Machine-learning estimates, not calculations

monoclinic HfO2, Hf-vacancy-assisted migration of Hf-site Be, charge state -6 by estimated DFT (r2SCAN) => migration barrier 1.96 eV
3C-SiC, interstitial Fe (Fe_i) diffusion, charge state +1 by ML-predicted DFT (r2SCAN) => migration barrier 2.52 eV